Estimates from a network trained on simulations for known or invented materials (not first-principles results)

According to ML-r2SCAN, Hf₄N₂AsS (space group #187) has an elastic constant (C13) of 139 GPa.

At the ML-r2SCAN level, Ba₃Cu₃Si₄Sn₈ (space group #63) shows an elastic constant (C13) of 35 GPa.

According to ML-r2SCAN, RhWTi₂ (space group #160) has an elastic constant (C13) of 133 GPa.

According to ML-r2SCAN+rVV10, hafnium monosulfide (space group #129) has an elastic constant (C13) of 54 GPa.

At the ML-r2SCAN level, HfYZn6 (space group P4/mmm) shows an elastic constant (C13) of 76 GPa.

According to ML-r2SCAN, Ga₆CuIrBa₂ (space group #166) has an elastic constant (C13) of 45 GPa.

According to ML-r2SCAN+U, Mn₃GeO₄ (space group #31) has an elastic constant (C13) of 62 GPa.

According to ML-r2SCAN, Au₆Pd₂V (space group #12) has an elastic constant (C13) of 132 GPa.

At the ML-r2SCAN level, Sc₃Ta₈Ge₂Pd₄C₆ (space group #123) shows an elastic constant (C13) of 130 GPa.

According to ML-r2SCAN, Au₅Rh₃Ru₂V₅Sc₃Sr₂ (space group #129) has an elastic constant (C13) of 61 GPa.

According to ML-r2SCAN, Zr5Ru4Cu (space group P4/mmm) has an elastic constant (C13) of 111 GPa.

According to ML-r2SCAN+rVV10, C₄H₈HgBr₂N₈ (space group #14) has an elastic constant (C13) of 15 GPa.

At the ML-r2SCAN+U level, Co₂KP₃O₁₀ (space group #11) shows an elastic constant (C13) of 50 GPa.

According to ML-r2SCAN, OsAgIn₁₀Ho₂ (space group #123) has an elastic constant (C13) of 53 GPa.

According to ML-r2SCAN, PtTcAu4 (space group P2/m) has an elastic constant (C13) of 144 GPa.

At the ML-r2SCAN level, Y3Al12Pd2Pt8W5 (space group Pmm2) shows an elastic constant (C13) of 115 GPa.

At the ML-r2SCAN level, VRhIr6 (space group P4/mmm) shows an elastic constant (C13) of 228 GPa.

At the ML-r2SCAN level, AgGa₄Zn₂Sr₁₄ (space group #164) shows an elastic constant (C13) of 12 GPa.

At the ML-r2SCAN level, In₄Ba₃Si₄ (space group #12) shows an elastic constant (C13) of 23 GPa.

According to ML-r2SCAN, ZnPt₂Ag (space group #123) has an elastic constant (C13) of 160 GPa.

At the ML-r2SCAN level, TiPtZn (space group P-3m1) shows an elastic constant (C13) of 100 GPa.

At the ML-r2SCAN+rVV10 level, Pr10H12YbN8 (space group C2/c) shows an elastic constant (C13) of 50 GPa.

At the ML-r2SCAN level, RuRh₂Mg₃Sc₃ (space group #189) shows an elastic constant (C13) of 80 GPa.

According to ML-r2SCAN, PtRh₂Pd₅ (space group #139) has an elastic constant (C13) of 168 GPa.

At the ML-r2SCAN level, Zn₇P₁₀ (space group #43) shows an elastic constant (C13) of 41 GPa.

At the ML-r2SCAN+U+rVV10 level, Fe(PF3)2(PF6)2 (space group P21/c) shows an elastic constant (C13) of 9 GPa.

According to ML-r2SCAN+rVV10, PdAsS₂ (space group #62) has an elastic constant (C13) of 23 GPa.

At the ML-r2SCAN level, Ba2CuZn6 (space group P-3m1) shows an elastic constant (C13) of 33 GPa.

At the ML-r2SCAN level, InAu₄Zr (space group #12) shows an elastic constant (C13) of 101 GPa.

According to ML-r2SCAN+rVV10, BiCuTeSe₄ (space group #74) has an elastic constant (C13) of 45 GPa.

According to ML-r2SCAN, GaAg₂BS₄ (space group #82) has an elastic constant (C13) of 69 GPa.

According to ML-r2SCAN, Zr2ScAl (space group P4/mmm) has an elastic constant (C13) of 68 GPa.